These calculated values have been blurred a little, so none is exact.

For the impurity segregation energy from the bulk for the As dopant occupying Si site 1 in layer 4 of an amorphous Ti0.33(Si,Ge)0.67 contact to Si0.5Ge0.5 (1 Ge and 3 Si nearest neighbors, sample 4), the approximate r2SCAN (VASP, relaxed) value is -0.19 eV.
The approximate HSE06 + SOC data give the impurity segregation energy from the bulk for a-Ti0.33Si0.67/Si interface model 2 with P_Si in plane 3 (site 1, 4 Si in the first shell) as about -0.89 eV.
Result for As substituting for Si in atomic layer 2 (site 4, coordinated by 1 Ni, 2 Ge and 2 Si) in sample 4 of an amorphous Ni0.50(Si,Ge)0.50 contact on Si0.5Ge0.5, approximate HSE06 + SOC level, impurity segregation energy from the bulk: about -1.23 eV.
The approximate r2SCAN (VASP, relaxed) impurity segregation energy from the bulk for Sb-doped a-Ti0.50Ge0.50/Ge contact sample 1 (dopant on Ge site 3, layer 1, coordination: 2 Ti + 3 Ge) is about -0.7 eV.
For a system consisting of S in a void of the film (site 1, with 1 Ti, 3 Ge and 3 Si as neighbours) at a contact of amorphous Ti0.50(Si,Ge)0.50 on Si0.5Ge0.5, wide sample 3, the approximate r2SCAN (VASP, relaxed) impurity segregation energy from the bulk is -2.23 eV.
With the approximate HSE06 + SOC functional, the impurity segregation energy from the bulk for Sb for Si in plane 2 (site 4, with 4 Si as neighbours) at a contact of amorphous Pt0.50Si0.50 on Si, sample 2 works out to -1.1 eV.
Result for Se replacing Si in the amorphous Ti0.50(Si,Ge)0.50 contact film on Si0.5Ge0.5 (site 6, 4 Ti and 2 Si neighbors, wide sample 10), approximate r2SCAN (VASP, relaxed) level, impurity segregation energy from the bulk: -2.33 eV.
If approximate r2SCAN (VASP, unrelaxed, k points: 8) is used for a-Ti0.50Ge0.50/Ge interface model 2 with As_Ge in plane 3 (site 1, 4 Ge in the first shell), the resulting impurity segregation energy from the bulk is about -0.7 eV.
For reference, the approximate r2SCAN (VASP, unrelaxed, k points: 2) impurity segregation energy from the bulk for P in a void of the film (site 1, with 1 Ti, 2 Ge and 4 Si as neighbours) at a contact of amorphous Ti0.50(Si,Ge)0.50 on Si0.5Ge0.5, sample 14 is about 2.45 eV.
The impurity segregation energy from the bulk that approximate HSE06 + SOC assigns to a-Ni0.50Si0.50/Si interface model 3 with B_Si in plane 2 (site 2, 4 Si in the first shell) is about -0.1 eV.
The impurity segregation energy from the bulk for B for Ge in plane 1 (site 3, with 3 Ti, 1 Ge and 2 Si as neighbours) at a contact of amorphous Ti0.62(Si,Ge)0.38 on Si0.5Ge0.5, sample 3, according to approximate r2SCAN (VASP, relaxed), is 0.12 eV.
Here the impurity segregation energy from the bulk for the Ge-site C impurity in the a-Ti0.50(Si,Ge)0.50 contact layer on Si0.5Ge0.5 (sample 10, site 11, coordination shell: 6 Ti, 2 Si) is given by approximate HSE06 (VASP, unrelaxed, k points: 2) as about 0.14 eV.
